Properties predicted by machine learning for known or invented materials

At the ML-DFT-r2SCAN level, melt-quenched amorphous 56.5SnO<sub>2</sub>-17.6In<sub>2</sub>O<sub>3</sub>-25.9ZrO<sub>2</sub> (mol%) (remark: a learned potential made the glass) shows a static dielectric constant of 16.6.
At the ML-DFT-r2SCAN level, amorphous Pt68Al32 oxynitride with 23% N (remark: a learned potential made the glass) shows a static dielectric constant of 14.3.
At the ML-DFT-r2SCAN level, amorphous Al72Y17Co6Si5 oxide (remark: a learned potential made the glass) shows a static dielectric constant of 10.3.
At the ML-DFT-r2SCAN level, amorphous Si48Y24Ti19Ca9 oxide (remark: a learned potential made the glass) shows a static dielectric constant of 10.7.
At the ML-DFT-r2SCAN level, melt-quenched amorphous Te<sub>0.56</sub>Nb<sub>0.44</sub>O<sub>0.909</sub>N<sub>0.874</sub> (remark: a learned potential made the glass) shows a static dielectric constant of 27.1.
According to ML-DFT-r2SCAN, melt-quenched amorphous Si<sub>0.76</sub>Ca<sub>0.24</sub>O<sub>0.121</sub>N<sub>1.092</sub> (remark: a learned potential made the glass) has a static dielectric constant of 10.4.
At the ML-DFT-r2SCAN level, amorphous Ge84Al8La8 oxide (remark: a learned potential made the glass) shows a static dielectric constant of 7.7.
According to ML-DFT-r2SCAN, amorphous La42Ta39Hf19 oxide (remark: a learned potential made the glass) has a static dielectric constant of 21.0.